compound; space group; case; functional; remark; result
MnFe14In; Cmmm; -; ML-r2SCAN; -; net moment 2.34 μB/atom
Al3Ni3Sn6SbO16; Cc; calculated at 300 K; ML-r2SCAN; -; lattice thermal conductivity (c) 2.2 W/(m K)
La2Mg3In2GePd2; P3m1; -; ML-r2SCAN; -; reflectance (dip in reflectance) 43 %
TaRu4Si3; P4/mmm; -; ML-r2SCAN; -; largest atomic moment 0.33 μB
TlCr5S8; Cm; -; ML-r²SCAN shifted to the HSE06 gap; -; refractive index at long wavelengths 3.0
CuGe2O5; Cmce; -; ML-r2SCAN; -; mean longitudinal polar phonon 67 meV
lead(II) metavanadate; P42/mnm; -; ML-HSE06; -; volume 12 Å³/atom
a-Hf28.9Y8.1O49.1N13.9; -; -; ML-r²SCAN+rVV10; a learned potential made the glass; mean bond length 2.17 Å
Sr8AlInN3; R3m; -; ML-r²SCAN+rVV10; -; daylight through a 10 nm film 53 %
Ti4Be; Cmmm; -; ML-r2SCAN; -; interband ε2 (5 eV) 6.2
Hf2GaN; R3m; -; ML-r2SCAN; probably metallic, and in good metals electrons carry most of the heat; minimum lattice thermal conductivity 1.0 W/(m K)
Y12TeSe10S; I-43m; -; ML-r2SCAN; -; absorption of a small sphere in water (400 to 700 nm) 40 μm²/μm³